Estimated by a model fitted to DFT

| formula | theory | work of separation W_sep [J m-2] |
|---|---|---|
| cubic TmMg(110) on a cubic ZrRh3(111) substrate | ML-predicted r2SCAN+rVV10 | 3.63 |
| Pna21 LiB3O5(100) on Pm-3m BaZrO3(110) | ML-predicted r2SCAN+rVV10 | 1.5 |